These calculated values have been blurred a little, so none is exact

We ran approximate HSE06 on the complex formed by a zirconium substitutional on silicon and interstitial lithium in alpha-quartz SiO2 and found that its complex binding energy for Zr_Si (q = 0) + Li_i (q = 0) ⇌ (Zr_Si–Li_i) (q = 0) (positive if bound) is 1.48 eV.